Estimates for ideal, clean interfaces

Cmcm YSi(111) on P4/mmm Ba2Nb5O9(001) by ML-r2SCAN+rVV10 -> work of separation W_sep 1.2 J/m^2
AuZn(100) grown on Sr3P4(110) by ML-r2SCAN+rVV10 (remark: this method failed a lab check: work of separation) -> work of separation W_sep 1.4 J/m^2
Si2CN4(100) grown on Ba2HfS4(001) by ML-r2SCAN+rVV10 -> work of separation W_sep 0.7 J/m^2
Mo3Te4(10-11) grown on ThRh3(111) by ML-r2SCAN+rVV10 -> work of separation W_sep 1.9 J/m^2
Fm-3m VN(100) on Pm-3m LaZn(110) by ML-r2SCAN+rVV10 -> work of separation W_sep 1.7 J/m^2
F-43m GaN(111)B on P-3m1 HfS2(0001) by ML-r2SCAN+rVV10 -> work of separation W_sep 0.6 J/m^2
Pnma NdRhO3(100) on F-43m ScPtSb(110) by ML-r2SCAN+rVV10 -> work of separation W_sep 2.6 J/m^2
Pd7Se4(110) grown on Pa(101) by ML-r2SCAN+rVV10 -> work of separation W_sep 4.1 J/m^2
TiTe2(0001) grown on BaAg5(10-10) by ML-r2SCAN+rVV10 -> work of separation W_sep 1.2 J/m^2
Cmcm CaAg(010) on I4/mcm Hf2Si(101) by ML-r2SCAN+rVV10 -> work of separation W_sep 1.7 J/m^2
ZrN(100) grown on Rb2S(111) by ML-r2SCAN+rVV10 (remark: this method failed a lab check: work of separation) -> work of separation W_sep 0.4 J/m^2
NbRu(101) grown on NiSi(001) by ML-r2SCAN+rVV10 -> work of separation W_sep 4.1 J/m^2
Sr(001) bonded to calcite-structured MgCO3(10−14) by ML-r2SCAN+rVV10 (remark: this method failed a lab check: a work of adhesion's change between two substrates) -> work of separation W_sep 0.6 J/m^2
Hf(0001) on MgO(110) (rock salt structure) by ML-r2SCAN+rVV10 (remark: this method failed a lab check: a work of adhesion's change between two substrates) -> work of separation W_sep 2.3 J/m^2
AlSb(110) grown on AlP(110) by ML-r2SCAN+rVV10 -> work of separation W_sep 0.9 J/m^2
Pm-3m YbIn(100) on Imm2 Cu2SnTe3(010) by ML-r2SCAN+rVV10 -> work of separation W_sep 1.8 J/m^2
MgPd(100) grown on AgInTe2(001) by ML-r2SCAN+rVV10 (remark: this method failed a lab check: work of separation) -> work of separation W_sep 1.9 J/m^2
TiC(100) grown on Li2Se(110) by ML-r2SCAN+rVV10 (remark: this method failed a lab check: work of separation) -> work of separation W_sep 0.6 J/m^2
Be(0001) bonded to rock salt-structured MgO(001) by ML-r2SCAN+rVV10 (remark: this method failed a lab check: a work of adhesion's change between two substrates) -> work of separation W_sep 0.7 J/m^2
P63/mmc Ti2GaC(0001) on Pm-3m Ti3InN(110) by ML-r2SCAN+rVV10 -> work of separation W_sep 3.7 J/m^2
NbGa3(001) grown on SrTiO3(110) by ML-r2SCAN+rVV10 (remark: this method failed a lab check: work of separation) -> work of separation W_sep 1.3 J/m^2
RuB2(001) grown on Ba2ZrO4(001) by ML-r2SCAN+rVV10 (remark: this method failed a lab check: work of separation) -> work of separation W_sep 1.3 J/m^2
Ta2Se(001) grown on PtSb(10-10) by ML-r2SCAN+rVV10 -> work of separation W_sep 0.5 J/m^2
Sn(110) grown on ScAl3(100) by ML-r2SCAN+rVV10 -> work of separation W_sep 1.8 J/m^2
P21/c Pb2O3(100) on Pnma Sb2S3(100) by ML-r2SCAN+rVV10 -> work of separation W_sep 0.6 J/m^2
YGa2(0001) grown on cubic C(111) by ML-r2SCAN+rVV10 (remark: this method failed a lab check: work of separation) -> work of separation W_sep 4.6 J/m^2
CuAu(101) on SnO2(110) (rutile structure) by ML-r2SCAN+rVV10 (remark: this method failed a lab check: a work of adhesion's change between two substrates) -> work of separation W_sep 1.4 J/m^2
Pnma Ir2Si(100) on Fm-3m Ac(100) by ML-r2SCAN+rVV10 -> work of separation W_sep 4.2 J/m^2
Pm-3m CoAl(110) on Pm-3m PrCd(111) by ML-r2SCAN+rVV10 -> work of separation W_sep 2.5 J/m^2
Ga2Te5(100) grown on SrMg2Sb2(0001) by ML-r2SCAN+rVV10 -> work of separation W_sep 0.4 J/m^2
MgAu(100) grown on MgBr2(0001) by ML-r2SCAN+rVV10 (remark: this method failed a lab check: work of separation) -> work of separation W_sep 0.3 J/m^2
Pm-3m ErMg(111) on P63/mmc Tm(0001) by ML-r2SCAN+rVV10 -> work of separation W_sep 2.3 J/m^2